Machine-learning estimates, not calculations

Q: What does surrogate HSE06 give for C on Hf's site next to interstitial Li in HfO2 [Pca21] (remark: shallow levels aren't counted)?
A: The transition level for -4/-5 relative to the VBM is 5.49 eV.